A fitted model's guesses for possibly hypothetical materials (not simulated directly)

| compound | space group | functional | shear modulus [GPa] |
|---|---|---|---|
| La2Mg3AsRh3 | Fmmm | ML-r²SCAN | 28.0 |
| tetragonal NaAuIn3Pb intermetallic | P4/nmm | ML-r²SCAN | 12.7 |
| monoclinic RhNi23Co7Zn29Sc4 | Pm | ML-PBEsol | 61 |
| cubic lithium tantalum telluride (Li3TaTe4) | P-43m | ML-r²SCAN+rVV10 | 4.30 |